Estimated by a model fitted to DFT

- Pd(001)/monazite-type LaPO4(001) interface: estimated r²SCAN+rVV10 (remark: this method failed a lab check: a work of adhesion's change between two substrates) ideal work of separation 0.94 J/m²
- P6/mmm ScB2(11-20) on R-3m NaN3(01-12): estimated r²SCAN+rVV10 (remark: this method failed a lab check: work of separation) ideal work of separation 1.24 J/m²
- R-3c Ni3C(10-14) on Pa-3 PdSb2(100): estimated r²SCAN+rVV10 ideal work of separation 2.8 J/m²
- Cr3C2(100) [Pnma]/Sc2Te3(001) [Fddd]: estimated r²SCAN+rVV10 (remark: this method failed a lab check: work of separation) ideal work of separation 1.72 J/m²